Surrogate-model predictions

We ran ML-r²SCAN+rVV10 on In(001) on a MoSi2(001) substrate and found that its work per unit area to separate the interface into two free surfaces is 1.5 J/m².
When YH2(111) on a V2B3(111) substrate is calculated with ML-r²SCAN+rVV10, the work per unit area to separate the interface into two free surfaces is 2.1 J/m².
We ran ML-r²SCAN+rVV10 on P42/mnm V8N(100) on Pnnm CuSe2(010) and found that its work per unit area to separate the interface into two free surfaces is 4.6 J/m².
When I4/mcm V5Si3(110) on P-6m2 MoP(10-10) is calculated with ML-r²SCAN+rVV10, the work per unit area to separate the interface into two free surfaces is 4.3 J/m².
We ran ML-r²SCAN+rVV10 on Fe3Al(110) on an YN(100) substrate (remark: this method failed a lab check: work of separation) and found that its work per unit area to separate the interface into two free surfaces is 1.9 J/m².
We ran ML-r²SCAN+rVV10 on InPS4(100) on a RbTbSe2(10-14) substrate and found that its work per unit area to separate the interface into two free surfaces is 0.3 J/m².
We ran ML-r²SCAN+rVV10 on MnF2(100) on a KMgF3(110) substrate and found that its work per unit area to separate the interface into two free surfaces is 0.9 J/m².
We ran ML-r²SCAN+rVV10 on Fe(111) on a CdSnP2(110) substrate (remark: this method failed a lab check: work of separation) and found that its work per unit area to separate the interface into two free surfaces is 2.6 J/m².
We ran ML-r²SCAN+rVV10 on P6/mmm ThIr5(10-10) on Cmcm InPO4(010) (remark: this method failed a lab check: work of separation) and found that its work per unit area to separate the interface into two free surfaces is 2.4 J/m².
When Im-3m W(111) on R-3m RbErO2(0001) is calculated with ML-r²SCAN+rVV10 (remark: this method failed a lab check: work of separation), the work per unit area to separate the interface into two free surfaces is 0.4 J/m².
When Ti5Se4(110) on a HfIr3(100) substrate is calculated with ML-r²SCAN+rVV10, the work per unit area to separate the interface into two free surfaces is 2.7 J/m².
When TaSi2(10-10) on a PbF2(110) substrate is calculated with ML-r²SCAN+rVV10 (remark: this method failed a lab check: work of separation), the work per unit area to separate the interface into two free surfaces is 1.3 J/m².
When TaN(11-20) [P-6m2] on a HoHg(111) substrate is calculated with ML-r²SCAN+rVV10, the work per unit area to separate the interface into two free surfaces is 3.1 J/m².
We ran ML-r²SCAN+rVV10 on TbHg(111) on a CoGa(111) substrate and found that its work per unit area to separate the interface into two free surfaces is 3.3 J/m².
When NiSb(10-10) on an AgCuS(001) substrate is calculated with ML-r²SCAN+rVV10 (remark: this method failed a lab check: work of separation), the work per unit area to separate the interface into two free surfaces is 1.3 J/m².
When Cu2CdGeSe4(001) on a Ba2CaWO6(110) substrate is calculated with ML-r²SCAN+rVV10, the work per unit area to separate the interface into two free surfaces is 0.9 J/m².